Estimates, from a fitted model

We take the ML-estimated linear coefficient of thermal expansion of Mn1.94In0.204Fe0.06N0.636 to be 18.4 10⁻⁶/K.